Output of a DFT surrogate for possibly hypothetical materials (not simulated directly)

When BiRhWO6 [P3, #143] is calculated with ML-HSE06, the predicted band gap is 2.41 eV. When NaCa3PdO6 [R-3c, #167] is calculated with ML-HSE06, the predicted band gap is 0.00 eV. We ran ML-HSE06 on Pb2As2O5 [P21/c] and found that its predicted band gap is 3.78 eV. We ran ML-HSE06 on ordered Rb0.5Li0.5NH2 [Pnma, #62] and found that its predicted band gap is 3.95 eV. We ran ML-G0W0 with spin-orbit coupling on ordered CuGa0.5Al0.5Se0.5S1.5 [P1, #1] and found that its predicted band gap is 2.22 eV. When Sc3Ta3Cd3Cl20F10 [Cmm2, #35] is calculated with ML-HSE06, the predicted band gap is 4.24 eV. When CsLi4NiI9 [Pnma, #62] is calculated with ML-DD-r2SCANH with spin-orbit coupling, the predicted band gap is 1.32 eV. We ran ML-HSE06 on CsRbZnSn [P21/m] and found that its predicted band gap is 0.79 eV. We ran ML-HSE06 on Ac3Ca2ZrO9 [I-43m, #217] and found that its predicted band gap is 0.00 eV. We ran ML-HSE06 on Al4Ti3O12 [Pnma, #62] and found that its predicted band gap is 4.42 eV. When LaIr2GaGe [P4/nmm, #129] is calculated with ML-HSE06, the predicted band gap is 0.00 eV. When HgSc2SiO6 [P-1, #2] is calculated with ML-HSE06, the predicted band gap is 4.10 eV.